Learned estimates of DFT results (not calculations).

| compound | functional | remark | work of separation W<sub>sep</sub> [J m-2] |
|---|---|---|---|
| orthorhombic BaPdS<sub>2</sub>(010)/tetragonal ZnGa<sub>2</sub>Te<sub>4</sub>(100) stack | ML-r²SCAN+rVV10 | this method failed a lab check | 0.29 |
| hexagonal Tb(0001)/tetragonal LuPO<sub>4</sub>(110) stack | ML-r²SCAN+rVV10 | this method failed a lab check | 1.42 |
| Fm-3m YSe(100) on Pn-3m SiC2N4(100) | ML-r²SCAN+rVV10 | this method failed a lab check | 1.33 |
| TaN(10-11) [P-62m]/hexagonal NbN(10-10) stack | ML-r²SCAN+rVV10 | this method failed a lab check | 3.03 |
| rhombohedral InGaZnO<sub>4</sub>(11-20)/trigonal Si<sub>3</sub>N<sub>4</sub>(10-10) stack | ML-r²SCAN+rVV10 | this method failed a lab check | 2.49 |
| hexagonal Mg(0001)/cubic CdS(110) stack | ML-r²SCAN+rVV10 | this method failed a lab check | 0.90 |
| P6/mmm TaB2(10-12) on P63/m Si3N4(10-10) | ML-r²SCAN+rVV10 | this method failed a lab check | 3.20 |
| I-42d CuGaSe2(110) on Fm-3m CaSe(100) | ML-r²SCAN+rVV10 | this method failed a lab check | 0.41 |
| D03 LaMg<sub>3</sub>(111)/anti-Ruddlesden-Popper Ca<sub>4</sub>P<sub>2</sub>O(001) stack | ML-r²SCAN+rVV10 | this method failed a lab check | 1.02 |
| half-Heusler LiAlSi(110)/tetragonal Ta<sub>2</sub>Se(001) stack, lattice match 2 | ML-r²SCAN+rVV10 | this method failed a lab check | 0.47 |
| F-43m ZnTe(110) on Cm AlGa3N4(010) [wurtzite (11-20)] | ML-r²SCAN+rVV10 | this method failed a lab check | 0.61 |
| rhombohedral Bi(0001)/zircon-type ZrSiO<sub>4</sub>(110) stack | ML-r²SCAN+rVV10 | this method failed a lab check | 0.26 |